Surrogate-model predictions

{"formula": "I-4 Ni3P(110) on Fm-3m Ca(111)", "xc": "ML-predicted r2SCAN+rVV10", "W_sep [J/m^2]": 2.4}
{"formula": "Fm-3m TiC(100) on P-43m Cu3TaTe4(100)", "xc": "ML-predicted r2SCAN+rVV10", "remark": "this method failed a lab check: work of separation", "W_sep [J/m^2]": 0.9}
{"formula": "Cs (110) [Im-3m]/Cr3Si (110) [Pm-3n]", "xc": "ML-predicted r2SCAN+rVV10", "W_sep [J/m^2]": 1}
{"formula": "R-3c Ti2O3(01-12) on Cmc21 Si2N2O(100)", "xc": "ML-predicted r2SCAN+rVV10", "remark": "this method failed a lab check: work of separation", "W_sep [J/m^2]": 3.1}
{"formula": "Fm-3m Yb(111) on P63/mcm Zr5Si3(10-10)", "xc": "ML-predicted r2SCAN+rVV10", "W_sep [J/m^2]": 2.2}
{"formula": "HfPdSn (110) [F-43m]/PbSe (110) [Fm-3m]", "xc": "ML-predicted r2SCAN+rVV10", "W_sep [J/m^2]": 2}
{"formula": "TmTl (111) [Pm-3m]/BaAl2O4 (0001) [P6322]", "xc": "ML-predicted r2SCAN+rVV10", "remark": "this method failed a lab check: work of separation", "W_sep [J/m^2]": 2.6}
{"formula": "N-ended TaN (10−12) (tungsten carbide type)/Pb (111) interface", "xc": "ML-predicted r2SCAN+rVV10", "remark": "this method has passed no lab check, and failed one on pairs that react", "W_sep [J/m^2]": 1}
{"formula": "Im-3m Na(110) on R-3m RbTmS2(10-14)", "xc": "ML-predicted r2SCAN+rVV10", "remark": "this method failed a lab check: work of separation", "W_sep [J/m^2]": 0.7}
{"formula": "TiO (20-1) [C2/m]/NbRu (101) [P4/mmm]", "xc": "ML-predicted r2SCAN+rVV10", "W_sep [J/m^2]": 3.5}
{"formula": "Pd3B (001) [Pnma]/Th (111) [Fm-3m]", "xc": "ML-predicted r2SCAN+rVV10", "W_sep [J/m^2]": 3.6}
{"formula": "LaCd (111) [Pm-3m]/SrZn2P2 (0001) [P-3m1]", "xc": "ML-predicted r2SCAN+rVV10", "remark": "this method failed a lab check: work of separation", "W_sep [J/m^2]": 1.7}